trigonal BiSiSbO6 (P312) / ML-DFT (r2SCAN) / polaron mass for electrons: 0.75 m_e
Er3Si5/AlGaN2 (0001) interface / ML-r²SCAN with HSE06 band edges (remark: this method failed a lab check; 4f levels left out) / hole injection barrier: 2.88 eV
tetragonal Mn-Zn-Ga compound MnZnGa2 (P4/mmm) / ML-DFT (r2SCAN) / mass per unit volume: 7.36 g/cm^3
Sr2H3Br (P-3m1) / ML-r²SCAN shifted to the HSE06 gap / direct absorption edge (α = 1 μm⁻¹): 3.59 eV